Compound; Method; Remark; Hole barrier from the first layer into the second [eV]
PbSn0.25Ti0.75O3/KTa0.75Sb0.25O3 on SrTiO3(001); an ML model of a dielectric-dependent hybrid + spin-orbit coupling; this method failed a lab check; 1.43
PbTi₀.₂₅Sn₀.₇₅O₃/LaSc₀.₇₅Ga₀.₂₅O₃, coherently strained to (001)-oriented KNbO₃; an ML model of a dielectric-dependent hybrid + spin-orbit coupling; this method failed a lab check; 0.66